Machine-learning estimates, not calculations

Compound; Method; Remark; Work of separation [J/m2]
Al(100) on top of LuNiSb(110); ML-estimated r²SCAN+rVV10; this method failed a lab check: work of separation; 2
Pm-3m HfRu(111) on P6/mmm ZrB2(10-11); ML-estimated r²SCAN+rVV10; -; 4.1
Fm-3m Pt(110) on Pbam Ru5Si3(010); ML-estimated r²SCAN+rVV10; -; 4.5
Al-terminated Ta₂AlC(0001) covered by Cr(110); ML-estimated r²SCAN+rVV10; this method has passed no lab check, and failed one on pairs that react; 3.7
P42/mnm GeO2(110) on F-43m ScNiSb(110); ML-estimated r²SCAN+rVV10; -; 1.8
Pd₃Sn(111) on top of Ti₂GaC(0001); ML-estimated r²SCAN+rVV10; -; 4.3
NbB(010) covered by Cr(110); ML-estimated r²SCAN+rVV10; this method has passed no lab check, and failed one on pairs that react; 4.1
VC(110) covered by Ni(001); ML-estimated r²SCAN+rVV10; this method has passed no lab check, and failed one on pairs that react; 4.8